Q: What does ML-r²SCAN+rVV10 give for Sn7Th7SeI43Br (P-4, tetragonal)?
A: The m_e* is 4 mₑ.

Q: What does ML-r2SCAN meta-GGA give for PtAg3In3Ti9Mg6O32 (R-3m, rhombohedral)?
A: The m_e* is 1.9 mₑ.